Surrogate-model predictions

compound, symmetry, system, method, result
cubic Sc2O3, Ia-3, single Li interstitial in the first coordination shell of a single Lu atom replacing Sc, estimated HSE06, binding energy of the neutral pair 0.04 eV
4H-SiC, -, H_i interstitial beside interstitial copper, estimated HSE06, binding energy of the neutral pair 2.71 eV
diamond, -, interstitial Cr next to interstitial F, surrogate HSE06, equilibrium binding energy at the valence band's top 3.02 eV
wurtzite GaN, -, one Mn atom in an interstitial position next to the N vacancy, ML-predicted HSE06, binding energy (positive if they attract) (v_N(+1) + Mn_i(+2) → v_N–Mn_i(+3)) -0.04 eV
zinc-blende BAs, -, K_B-Zr_B complex, surrogate HSE06, binding energy with pair and constituents neutral 1.61 eV
α-quartz SiO2, -, zirconium at a silicon site beside yttrium substituting for silicon, ML-HSE06, neutral complex dissociation energy 0.42 eV
zinc-blende InP, F-43m, one Mo atom in place of a host In atom directly beside substitutional Sr on the In site, ML-HSE06, fixed-charge binding energy for Mo_In(+3) + Sr_In(-1) → Mo_In–Sr_In(+2) 0.92 eV
polar orthorhombic HfO2, -, complex of magnesium in place of one hafnium atom and interstitial beryllium, estimated HSE06, charge-conserving binding energy for Mg_Hf(-2) + Be_i(0) → Mg_Hf–Be_i(-2) 0.38 eV
beta-Ga2O3, C2/m, complex of an extra N atom between lattice sites and substitutional Be on the Ga site at nearest-neighbour separation, ML-predicted HSE06, binding energy (attraction positive) for Be_Ga(-1) + N_i(-1) → Be_Ga–N_i(-2) -0.16 eV
A-La2O3, -, nearest-neighbour pair of one O atom in an interstitial position and Lu occupying one La site, surrogate HSE06, binding energy with the Fermi level at the conduction band's bottom 0.27 eV
sapphire (Al2O3), -, La_Al substitution beside In at an Al site, ML-estimated HSE06, binding energy (positive if they attract) (In_Al(0) + La_Al(0) → In_Al–La_Al(0)) 0.12 eV
cubic ZnTe, -, Hf_Zn substitution paired with O in place of one Te atom, ML-estimated HSE06, energy released by the reaction Hf_Zn(0) + O_Te(0) → Hf_Zn–O_Te(0) 0.62 eV